Estimates for ideal, clean interfaces

ML-estimated r²SCAN+rVV10 gives Fm-3m Ni(110) on I4/mcm Nb5Ge3(110) a work of separation of 4.84 J/m².
ML-estimated r²SCAN+rVV10 predicts that Fm-3m CrN(100) on Fd-3m ZnAl2O4(100) has a work of separation of 2.03 J/m².
ML-estimated r²SCAN+rVV10 predicts that Fm-3m Rh(100) on P63mc BeO(11-20) (remark: this method failed a lab check: work of separation) has a work of separation of 0.96 J/m².
ML-estimated r²SCAN+rVV10 gives a Ca₃SnO(100) (Pm-3m)/LaP(100) (Fm-3m) junction a work of separation of 0.91 J/m².
ML-estimated r²SCAN+rVV10 predicts that a Mo(100) (Im-3m)/Sb₂Te(0001) (P-3m1) junction has a work of separation of 2.74 J/m².
ML-estimated r²SCAN+rVV10 gives Pm-3m NbIr3(111) on Fm-3m CeO2(110) (remark: this method failed a lab check: work of separation) a work of separation of 1.82 J/m².
ML-estimated r²SCAN+rVV10 gives P-6m2 MoC(10-11) on C2/m Pt3Si(11-1) a work of separation of 3.81 J/m².
ML-estimated r²SCAN+rVV10 predicts that a SrHCl(001) (P4/nmm)/NdB₃O₆(10-1) (C2/c) junction has a work of separation of 0.32 J/m².
ML-estimated r²SCAN+rVV10 gives P-6m2 MoC(10-10) on C2/m Sc2Si2O7(110) (remark: this method failed a lab check: work of separation) a work of separation of 0.72 J/m².
ML-estimated r²SCAN+rVV10 gives Fm-3m Pt(100) on I41/amd TiO2(101) (remark: this method failed a lab check: work of separation) a work of separation of 1.02 J/m².
ML-estimated r²SCAN+rVV10 gives a NdMg₂(111) (Fd-3m)/Ti₂GaC(0001) (P6₃/mmc) junction a work of separation of 2.88 J/m².
ML-estimated r²SCAN+rVV10 predicts that the interface between Sb(0001) and TaB(111) (remark: this method has passed no lab check, and failed one on pairs that react) has a work of separation of 1.48 J/m².
ML-estimated r²SCAN+rVV10 predicts that an YRh₂(111) (Fd-3m)/NdPt₂(111) (Fd-3m) junction has a work of separation of 4.29 J/m².
ML-estimated r²SCAN+rVV10 gives a Ge(100) (Fd-3m)/Th₃N₄(0001) (R-3m) junction a work of separation of 1.26 J/m².
ML-estimated r²SCAN+rVV10 gives a Hf₂Ge(101) (I4/mcm)/PtCoO₂(0001) (R-3m) junction a work of separation of 6.01 J/m².
ML-estimated r²SCAN+rVV10 predicts that a Nb₃Pt(100) (Pm-3n)/LaCu₂(0001) (P6/mmm) junction has a work of separation of 3.79 J/m².
ML-estimated r²SCAN+rVV10 gives the interface between Mg(0001) and IrSi(011) (remark: this method has passed no lab check, and failed one on pairs that react) a work of separation of 2.31 J/m².
ML-estimated r²SCAN+rVV10 predicts that the interface between Al(001) and C-ended WC(0001) (remark: this method has passed no lab check, and failed one on pairs that react) has a work of separation of 5.71 J/m².
ML-estimated r²SCAN+rVV10 gives a LaRh(001) (Cmcm)/NiAl(110) (Pm-3m) junction a work of separation of 2.47 J/m².
ML-estimated r²SCAN+rVV10 predicts that an Ag(100) (Fm-3m)/Zr₂Si(001) (I4/mcm) junction has a work of separation of 2.99 J/m².
ML-estimated r²SCAN+rVV10 gives a Pt₂Ge(11-21) (P-62m)/YbPd(111) (Pm-3m) junction a work of separation of 2.95 J/m².
ML-estimated r²SCAN+rVV10 predicts that Os(0001) on Al-ended Ti2AlN(0001) (211 MAX structure) (remark: this method has passed no lab check, and failed one on pairs that react) has a work of separation of 4.17 J/m².
ML-estimated r²SCAN+rVV10 gives Pm-3m LaPb3(100) on Fm-3m PbF2(111) (remark: this method failed a lab check: work of separation) a work of separation of 0.93 J/m².
ML-estimated r²SCAN+rVV10 gives the interface between W(110) and ZrSi₂(001) (remark: this method has passed no lab check, and failed one on pairs that react) a work of separation of 4.13 J/m².
ML-estimated r²SCAN+rVV10 gives an YNi₂(110) (Fd-3m)/CsCuO(100) (Cmcm) junction (remark: this method failed a lab check: work of separation) a work of separation of 1.54 J/m².
ML-estimated r²SCAN+rVV10 gives a RbDyO₂(0001) (R-3m)/AlN(0001)A (P6₃mc) junction a work of separation of 0.66 J/m².
ML-estimated r²SCAN+rVV10 gives a KPrO₂(0001) (R-3m)/BaCO₃(001) (Pnma) junction a work of separation of 0.81 J/m².
ML-estimated r²SCAN+rVV10 predicts that a Ni₂Si(001) (Pnma)/TiAl₃(001) (I4/mmm) junction has a work of separation of 4.01 J/m².
ML-estimated r²SCAN+rVV10 predicts that Pm-3m FeCo(110) on I4/mcm Co2B(101) has a work of separation of 4.21 J/m².
ML-estimated r²SCAN+rVV10 gives a RuAl(111) (Pm-3m)/Ti₃SiC₂(0001) (P6₃/mmc) junction a work of separation of 6.21 J/m².
ML-estimated r²SCAN+rVV10 predicts that the interface between Ta(110) and BeAl₂O₄(101) (remark: this method failed a lab check: a work of adhesion's change between two substrates) has a work of separation of 2.17 J/m².
ML-estimated r²SCAN+rVV10 gives a VH₂(110) (Fm-3m)/Ca₂Ga₂O₅(010) (Ima2) junction (remark: this method failed a lab check: work of separation) a work of separation of 1.77 J/m².